compound; theory; remark; VBO (first layer − the second layer) [eV]
InGaP (In fraction 0.75)/In0.25Al0.5625Ga0.1875As heterostructure, coherently strained to (110)-oriented InP; ML-HSE06 + SOC; this method failed a lab check; -0.2